# Output of a DFT surrogate for known or invented materials (not calculations)

At the ML-DFT-r2SCAN level, the TaCr2/InAlAs2(001) interface shows an interfacial energy σ of 1.00 J m⁻².

According to ML-r²SCAN on a learned potential's paths, Mg migration by the interstitial mechanism in Mg2Zr3SiGe3 [P2/m] (path: the easiest) has an E_mig of 0.44 eV.

At the ML-DFT-r2SCAN level, monoclinic Ce4GaS3 (cerium gallium sulfide) [C2/m] shows a Drude plasma frequency calculated with r2SCAN of 1.92 eV.

According to ML-r²SCAN+rVV10 on a learned potential's paths, migration of the holmium vacancy in trigonal Ho10S6Se9 [P-3m1] (ion charge: 3, path: the easiest) has an E_mig of 1.51 eV.

According to ML-r²SCAN with HSE06 band edges, the Ho_Y defect in cubic La3YO6 (lanthanum yttrium oxide) [Ia-3] (in the growth that favours it most) (remark: further charges may be stable) has a formation energy for EF in the middle of the band gap of 0.08 eV.

According to ML-DFT-r2SCAN, amorphous Fe62W20Zr12Se6 (remark: a learned potential made the glass; the modulus is about 15% above a fully relaxed glass's) has a Young's modulus of 131 GPa.

According to ML-DFT-r2SCAN, a tetragonal intermetallic Zr2Ga(1 1 1) slab [I4/mcm] has a surface formation energy of 1.92 J m⁻².

At the ML-r²SCAN with hybrid band edges level, the interface between amorphous Nb0.5Sc0.5O1.71N0.19 and 4H-SiC (remark: a learned potential made the glass; this method failed a lab check) shows an electron barrier from 4H-SiC into Nb0.5Sc0.5O1.71N0.19 of -0.36 eV.

At the ML-DFT-r2SCAN level, the (1 1 1) face of monoclinic PdRuTe4 (palladium ruthenium telluride) [P2_1/c] shows an E_vac − EF of 4.80 eV.

At the ML-DFT-r2SCAN level, RaGa2Si2O8 [Pbcm] shows a CBM effective mass of 0.44 m₀.

According to ML-DFT-HSE06, rhombohedral PTe3Ti [R-3] has an ε_inf of 12.7.

According to ML-r²SCAN+rVV10, amorphous Si16.9B16.9K4.6O61.5 (remark: a learned potential made the glass) has a Young's modulus of 35.8 GPa.

At the ML-DFT-r2SCAN level, the crystalline Mo3Zr/amorphous ZrO2 interface, with 4.5 O/nm² at the interface (remark: a learned potential made the glass; this method failed a lab check) shows an effective gate work function φm,eff of 3.89 eV.

According to ML-RPBE, the (1 0 0) face of monoclinic La2W4O15 (lanthanum tungsten oxide) [P2_1/c] has a RPBE-calculated adsorption energy E_ads for CO of -0.17 eV.

At the ML-DFT-r2SCAN level, the (001) surface of CaGe2NbO7 [C2] shows a surface formation energy of 0.86 J m⁻².

According to an ML model of the study of a defect (r²SCAN, against HSE06's band edges), the O_i defect in orthorhombic O16SiSn7 [Immm] (remark: further charges may be stable) has a defect formation enthalpy at mid-gap EF under the growth conditions most favourable to the defect of 3.35 eV.

According to ML-r²SCAN+rVV10, TaSe2/PbI2 monolayer has an energy per unit area to separate the interface into unrelaxed slabs of 0.20 J m⁻².

According to ML-r²SCAN+U, the (0001) surface of Sr2NiTe3O12 [R-3m] has a surface formation energy of 0.90 J m⁻².

At the ML-DFT-r2SCAN level, monoclinic Ba2SrTi6O15 (barium strontium titanium oxide) [P2_1/c] (at 300 K) shows an isotope-pure lattice thermal conductivity (LTC) of 1.98 W/mK.

According to ML-r²SCAN+rVV10, amorphous Si83Sr17 oxide (remark: a learned potential made the glass) has a mass per unit volume of 2.68 g cm⁻³.

According to ML-r²SCAN, quasi-harmonic to first order, rhombohedral BeSnO3 (beryllium tin oxide) [R-3c] has a mean linear thermal expansion coefficient at room temperature from r2SCAN of 4.4 ×10⁻⁶ K⁻¹.

At the ML model of the study of adsorption in HSE06+D4 (starting from r²SCAN's structures) level, the (1 1 2) face of tetragonal Ca2Pd2Pt2P3 (calcium palladium platinum phosphide) [I-4m2] shows an O adsorption energy (HSE06+D4) of 0.03 eV.

According to ML-DFT-r2SCAN, the neutral V_Nb defect in monoclinic CaAlNbO5 (calcium aluminum niobium oxide) [C2/c] (Nb-rich) has an E_form of 15.73 eV.

According to an ML model of a dielectric-dependent hybrid + SOC, Ca0.5Pb0.5SnO3/Sr0.5Pb0.5Zr0.25Ti0.75O3 on KTaO3(001) (remark: this method failed a lab check) has an electron barrier from Ca0.5Pb0.5SnO3 into Sr0.5Pb0.5Zr0.25Ti0.75O3 of -0.58 eV.

At the ML-DFT-r2SCAN level, the Yb3Si5/3C-SiC(100) interface shows an interfacial energy σ of 2.03 J m⁻².

At the ML-HSE06+D3 level, orthorhombic CaLa2ZrSe6 (calcium lanthanum zirconium selenide) [Pnnm] shows an estimated bandgap energy of 1.22 eV.

According to ML-DFT-HSE06, the V_Ga defect in hexagonal Br3GaO9 [P6_3] (remark: further charges may be stable) has a (0/+) charge transition level above the VBM of 1.96 eV.

According to ML-DFT-r2SCAN, the largely disordered Y3Cu/amorphous ZrO2 interface, with 2 O/nm² at the interface (remark: a learned potential made the glass) has a work per unit area to separate the interface without relaxation of 4.87 J m⁻².

At the ML-r²SCAN+rVV10 with HSE06 band edges level, F-43m AlP(110) on Fm-3m K2S(110) shows a hole barrier from AlP into K2S of 1.28 eV.

At the ML-r²SCAN+U level, monoclinic Sr2SnIrO6 (strontium tin iridium oxide) [P2_1/c] shows a free-carrier plasma frequency of 0.97 eV.

At the ML-DFT-r2SCAN level, the Pt_Sr + Sr_Pt antisite pair in orthorhombic intermetallic SrPt [Cmcm] (charge: 0) shows a site-exchange energy for two neighboring atoms of 5.38 eV.

At the ML-DFT-r2SCAN level, an orthorhombic B2Ni3S6(1 1 1) slab [Pnnm] shows an IP of 5.68 eV.